Within ML-r2SCAN with HSE06 band edges, interstitial H in SrSc2S4 (Pnma) (in the growth that favours it most) (remark: further charges may be stable) is found to have a formation energy with Fermi level in mid gap of 1.40 eV. A N_Ga center in GaAlP2 (R3m, No. 160) was studied in ML-DD-RSH-CAM (remark: further charges may be stable), where its transition level above valence band (0/-1) equals 1.62 eV.